Rough figures, taken from calculations and perturbed at random

Ga-site Sn paired with Ga-site Ca (SnGa–CaGa) in GaN was studied in approximate HSE06, where its E_b (> 0 is attractive) for (Ca_Ga–Sn_Ga)⁺¹ formed from Ca_Ga⁰ + Sn_Ga⁺¹ equals 0.24 eV.
Within approximate HSE06, Hf-site Si paired with Hf-site Lu (SiHf–LuHf) in monoclinic HfO2 (remark: some electrons of Lu_Hf–Si_Hf(-3) may be the host's own; some electrons of Si_Hf(-2) may be the host's own) is found to have an E_b (> 0 is attractive) for (Lu_Hf–Si_Hf)⁻³ formed from Lu_Hf⁻¹ + Si_Hf⁻² of -0.31 eV.